Neural-network predictions for known or invented materials.

* O2 Pd1 Zr3 (001) (No. 12): ML-RPBE *OH adsorption energy ΔE from RPBE -1.68 eV
* Ag1 Ga1 La1 (0001) (No. 187): ML-r2SCAN meta-GGA adsorption energy E_ads of N at the r2SCAN level -1.66 eV
* amorphous Hf45Nb27Ni22Si6 oxide: ML-r²SCAN+rVV10 (remark: a learned potential made the glass) Young's modulus E 113 GPa
* Sc17Ir6MoO36 (P1): ML-r2SCAN meta-GGA E_form -2.97 eV/atom